Machine-learning estimates, not calculations

Ti2GaC(0001) (P63/mmc) covered by Hf(10-10) (P63/mmc) was studied in surrogate r2SCAN+rVV10, where its work of separation equals 3.92 J/m².

Ti3Se4(10-10) (P63/m) covered by PdTe2(0001) (P-3m1) was studied in surrogate r2SCAN+rVV10, where its work of separation equals 1.17 J/m².